Compound; Symmetry; Case; Theory; Remark; Result
glassy Se-Ge-Ga-Te (29 at.% Ge, 16 at.% Ga and 8 at.% Te, balance Se); -; -; ML-HSE06 hybrid DFT; a learned potential made the glass; predicted gap without tail states 1.96 eV
amorphous Ti61Ir21Al18 oxide; -; -; ML-r2SCAN meta-GGA; a learned potential made the glass; static dielectric constant 22.1
B₅Si₄; Pnma, #62; (3 0 1) surface plane; ML-DFT (PBEsol); -; work function 4.78 eV
Y3IrAu2In3; P-62m; -; ML-r2SCAN meta-GGA; -; predicted band gap 0.00 eV
Y(0001) on MgSiN2(100) (β-NaFeO2 structure); -; -; ML-r2SCAN+rVV10 with HSE06 band edges; -; electron barrier 2.55 eV
W₂Ta₂CH₂; Pbam, #55; -; ML-r2SCAN meta-GGA; -; bulk modulus 285 GPa
glassy Si-Ge-O (cation ratio Si:Ge = 69:31); -; -; ML-r2SCAN meta-GGA; a learned potential made the glass; static dielectric constant 4.28
LaAlO₃(101̄0) covered by Co(0001); -; -; ML-r2SCAN+rVV10; this method failed a lab check; work of separation 1.17 J/m²